Estimates for ideal, clean interfaces

Within ML-estimated r2SCAN+rVV10, Ta₃N₅(001) grown on LiNbO₂(0001) is found to have an interfacial work of separation of 1.9 J m-2.
Within ML-estimated r2SCAN+rVV10, Ti₂N(110) grown on SrHCl(001) (remark: this method failed a lab check: work of separation) is found to have an interfacial work of separation of 0.67 J m-2.
Within ML-estimated r2SCAN+rVV10, YMg(111) grown on Ho(0001) is found to have an interfacial work of separation of 2.19 J m-2.
Within ML-estimated r2SCAN+rVV10, SrHfO₃(010) grown on GaAs(110) is found to have an interfacial work of separation of 0.85 J m-2.